Estimates, from a fitted model

Columns: ML-estimated Vickers hardness [gigapascals]; ML-estimated rigidity [GPa]
CPt<sub>5</sub>Sr<sub>6</sub> | 2.6 24.6
Mn3O | 6.8 69
Pnma CuGdS<sub>3</sub>Sn | 2.0 28.8
erbium hafnate | 13 97
Pa-3 Nb<sub>2</sub>Pd | 5.0 64
Ru<sub>2</sub>V | 4.9 103
HoO<sub>12</sub> | 2.0 11.6
C<sub>10</sub>Nb<sub>6</sub>W<sub>3</sub>Zr | 24 201
LaCdCuSe3 | 1.8 22.6
Ca<sub>2</sub>Cd<sub>2</sub>GeP<sub>2</sub>Sb<sub>2</sub> | 3.4 26.6
ZrCoAl2 | 10 83
Mn0.46Ni0.54 | 3.7 66
CrFeGeRh | 6.0 57
Pnma SrNdAgS3 | 2.3 30.2
MgNbCo2Sb2 | 6.8 64
AlIn6Ag3S12 | 2.3 19.1
PrBi5Ir | 1.8 21.8
Mg0.97Ca0.03Rh2O4 | 10 57
CuO<sub>4</sub>Sc<sub>2</sub> | 9 66
Ir<sub>5</sub>MnSc<sub>2</sub>Si<sub>2</sub> | 10 109
Ag<sub>2</sub>CoSe<sub>2</sub> | 1.0 20.5
NbPt | 4.6 126
GeOSm | 6.1 52
Ag8Pd5 | 2.0 41.8